| formula | space group | case | theory | result |
|---|---|---|---|---|
| Li2HgSiSe2S2 | P63mc | - | ML-r2SCAN | electronic part of the relative permittivity (εel) 5.5 |
| GeSi2N4 | P6_3/m | neutral nitrogen monovacancy (V_{N}), in the nitrogen-rich limit | ML-r2SCAN | defect formation energy 4.6 eV |
| Ca5La3Mg8O16 | P4/mmm | - | ML-r2SCAN | K0 130 GPa |
| TlCoPaS3 | Cmcm | - | ML-PBEsol + SOC | ρ(300 K) 129 μΩ cm |